Rough figures, taken from calculations and perturbed at random

approximate HSE06 run on α-quartz SiO2, F_O-V_Si complex finished: binding energy (attraction positive) for F_O(+1) + v_Si(0) → F_O–v_Si(+1) = 3.12 eV
approximate HSE06 run on beta-Ga2O3 (C2/m), Hf on the Ga site paired with Sn replacing a Ga atom finished: binding energy of the neutral pair = -0.37 eV
approximate r2SCAN run on GeO2 (P42/mnm), Pt in interstitial configuration in charge state +2, rutile finished: migration barrier (along [0 0 1]) = 1.77 eV
approximate HSE06 run on zinc-blende CdTe, H interstitial with the V_Cd defect as its nearest neighbour finished: pair binding energy for a Fermi level at the valence band's top = 0.46 eV